gold (111)/M′-fergusonite-structured yttrium tantalate (010) stack by ML-r2SCAN+rVV10 (remark: this method failed a lab check) → work of separation 0.51 J/m²
titanium nitride (001)/TiSi-terminated Mn5Si3-structured pentatitanium trisilicide (10−11) stack by ML-r2SCAN+rVV10 (remark: this method failed a lab check) → work of separation 2.00 J/m²
iridium (001)/Fe2P-structured palladium silicide (0001) stack by ML-r2SCAN+rVV10 (remark: this method failed a lab check) → work of separation 4.06 J/m²
rhodium (001)/delafossite-structured copper aluminum oxide (01−12) stack by ML-r2SCAN+rVV10 (remark: this method failed a lab check) → work of separation 1.73 J/m²
In(101) on CaSnO3(001) (orthorhombic perovskite structure) by ML-r2SCAN+rVV10 (remark: this method failed a lab check) → work of separation 1.00 J/m²
tin (100)/rutile-structured iridium oxide (110) stack by ML-r2SCAN+rVV10 (remark: this method failed a lab check) → work of separation 2.27 J/m²
cobalt aluminide (110)/C49-structured hafnium disilicide (101) stack by ML-r2SCAN+rVV10 (remark: this method failed a lab check) → work of separation 3.29 J/m²
gallium (010)/M′-fergusonite-structured yttrium tantalate (−111) stack by ML-r2SCAN+rVV10 (remark: this method failed a lab check) → work of separation 0.69 J/m²
Ag(001) on WO2(111) (tugarinovite structure) by ML-r2SCAN+rVV10 (remark: this method failed a lab check) → work of separation 1.22 J/m²
platinum (001)/rhombohedral perovskite-structured lanthanum aluminate (10−14) stack by ML-r2SCAN+rVV10 (remark: this method failed a lab check) → work of separation 1.52 J/m²
Cu3Au (111)/fluorite-structured ceria (111) stack by ML-r2SCAN+rVV10 (remark: this method failed a lab check) → work of separation 1.13 J/m²
CuPd (110)/CrB-structured vanadium monoboride (101) stack by ML-r2SCAN+rVV10 (remark: this method failed a lab check) → work of separation 3.87 J/m²
nickel (111)/N-terminated ε-Fe2N-structured ditantalum nitride (0001) stack by ML-r2SCAN+rVV10 (remark: this method failed a lab check) → work of separation 2.76 J/m²
Ni(001) on Sn-ended Ti2SnC(0001) (211 MAX structure) by ML-r2SCAN+rVV10 (remark: this method failed a lab check) → work of separation 3.57 J/m²
CuAu (101)/ζ-Fe2N-structured dimolybdenum carbide (111) stack by ML-r2SCAN+rVV10 (remark: this method failed a lab check) → work of separation 2.90 J/m²
iridium (111)/scheelite-structured lead tungstate (001) stack by ML-r2SCAN+rVV10 (remark: this method failed a lab check) → work of separation 0.87 J/m²